Calculated results with some random noise added

[approximate hybrid DFT (HSE06)] rutile SnO2 (space group P42/mnm), N on O's site next to N on O's site: transition level above valence band (-1/-2) = 2.88 eV
[approximate hybrid DFT (HSE06)] diamond cubic Si (space group Fd-3m), Au on Si's site next to B on Si's site: binding energy (positive if they attract) (Au_Si(-1) + B_Si(-1) → Au_Si–B_Si(-2)) = -0.35 eV
[approximate hybrid DFT (HSE06)] θ-Al2O3 (space group C2/m), pair made of a vacancy on the aluminum sublattice and nitrogen at the oxygen position (remark: N_O–v_Al(-4) may not be converged; N_O–v_Al can rearrange into a lower defect; v_Al(-3) may not be converged): binding energy (positive if they attract) (Fermi level at the conduction band's bottom) = -1.46 eV
[approximate hybrid DFT (HSE06)] bixbyite In2O3 (space group Ia-3), W on In's site next to interstitial O: transition level above valence band (+3/+1) = 1.32 eV
[approximate hybrid DFT (HSE06)] beta-Ga2O3 (space group C2/m), pair made of a vacancy on the oxygen sublattice and beryllium at the gallium position: binding energy (positive if they attract) (between neutral defects) = 1.62 eV
[approximate DFT (r2SCAN)] ZnS (space group F-43m), Hf migration by the interstitial mechanism, zinc-blende, charge +4 (remark: In r2SCAN a form with the displaced host atom further from the guest, or the host further rearranged, lies up to 0.3 eV below the lowest compact form): migration barrier (in all three dimensions) = 1.01 eV
[approximate hybrid DFT (HSE06)] zircon-type HfSiO4, pair made of yttrium at the hafnium position and yttrium at the hafnium position: binding energy (positive if they attract) (Y_Hf(0) + Y_Hf(0) → Y_Hf–Y_Hf(0)) = 0.37 eV
[approximate hybrid DFT (HSE06)] MgO, pair made of an interstitial hydrogen atom and titanium at the magnesium position: binding energy (positive if they attract) (Ti_Mg(+1) + H_i(+1) → Ti_Mg–H_i(+2)) = -0.42 eV
[approximate hybrid DFT (HSE06)] Ge, pair made of indium on a lattice site and carbon on a lattice site: binding energy (positive if they attract) (Fermi level at the conduction band's bottom) = 0.89 eV
[approximate hybrid DFT (HSE06)] YOF (space group R-3m), Ga migration by the interstitial mechanism, rhombohedral, charge +3 (remark: In r2SCAN a form with the displaced host atom further from the guest, or the host further rearranged, lies up to 0.4 eV below the lowest compact form; In r2SCAN the search met a form with two or more host atoms on other elements' sites, 2.1 eV under the path's top): migration barrier (within the (0 0 1) plane) = 1.66 eV
[approximate hybrid DFT (HSE06)] sinoite (Si2N2O), pair made of a vacancy on the oxygen sublattice and fluorine at the oxygen position (remark: at or just beyond a band edge in HSE06): transition level above valence band (-2/-3) = 6.61 eV
[approximate hybrid DFT (HSE06)] 4H-SiC (space group P6_3mc), pair made of a vacancy on the carbon sublattice and sulfur at the carbon position: binding energy (positive if they attract) (S_C(+2) + v_C(0) → S_C–v_C(+2)) = 0.89 eV
[approximate hybrid DFT (HSE06)] baddeleyite (ZrO2), pair made of a vacancy on the oxygen sublattice and scandium at the zirconium position: binding energy (positive if they attract) (Sc_Zr(-1) + v_O(+1) → Sc_Zr–v_O(0)) = 0.3 eV
[approximate hybrid DFT (HSE06)] GaAs, pair made of nitrogen at the arsenic position and magnesium at the gallium position: binding energy (positive if they attract) (Mg_Ga(-1) + N_As(0) → Mg_Ga–N_As(-1)) = 1.14 eV
[approximate hybrid DFT (HSE06)] wurtzite ZnO (space group P63mc), Na on Zn's site next to Si on Zn's site (remark: a level of Na_Zn may be missing): binding energy (positive if they attract) (between neutral defects) = 3.81 eV
[approximate hybrid DFT (HSE06)] β-Si3N4, pair made of phosphorus at the silicon position and magnesium at the silicon position: binding energy (positive if they attract) (Mg_Si(-2) + P_Si(-1) → Mg_Si–P_Si(-3)) = -0.55 eV
[approximate hybrid DFT (HSE06)] baddeleyite-type HfO2, pair made of an oxygen interstitial and titanium at the hafnium position: binding energy (positive if they attract) (Ti_Hf(0) + O_i(+1) → Ti_Hf–O_i(+1)) = 0.2 eV
[approximate hybrid DFT (HSE06)] 2H-MoS2, pair made of a vacancy on the molybdenum sublattice and rhenium at the molybdenum position (remark: the donor level of Re_Mo is probably too deep): binding energy (positive if they attract) (Re_Mo(+1) + v_Mo(-1) → Re_Mo–v_Mo(0)) = 0.72 eV
[approximate hybrid DFT (HSE06)] ZnTe (space group F-43m), Al on Zn's site next to a vacancy of Zn: binding energy (positive if they attract) (between neutral defects) = 2.94 eV
[approximate hybrid DFT (HSE06)] GaP, pair made of a vacancy on the phosphorus sublattice and oxygen at the phosphorus position (remark: the host may rearrange around O_P–v_P(0); O_P–v_P can rearrange into a lower defect; v_P can rearrange into a lower defect): binding energy (positive if they attract) (Fermi level at mid-gap) = 1.14 eV
[approximate hybrid DFT (HSE06)] cubic Y2O3 (space group Ia-3), Al on Y's site next to Zr on Y's site: binding energy (positive if they attract) (Fermi level at mid-gap) = -0.14 eV
[approximate hybrid DFT (HSE06)] BN (space group F-43m), pair made of a vacancy on the boron sublattice and magnesium at the boron position (remark: Mg_B–v_B(-4) may not be converged; Mg_B–v_B can rearrange into a lower defect; v_B(-3) may not be converged): binding energy (positive if they attract) (Fermi level at the conduction band's bottom) = -1.77 eV
[approximate hybrid DFT (HSE06)] diamond (C), pair made of oxygen on a lattice site and boron on a lattice site: binding energy (positive if they attract) (B_C(-1) + O_C(+1) → B_C–O_C(0)) = 2.56 eV
[approximate hybrid DFT (HSE06)] zinc-blende SiGe (space group F-43m), B on Si's site next to P on Si's site, an ordered alloy (remark: B_Si–P_Si(0) can rearrange into a lower defect; B_Si(-1) can rearrange into a lower defect; P_Si(+1) can rearrange into a lower defect): binding energy (positive if they attract) (Fermi level at mid-gap) = 0.4 eV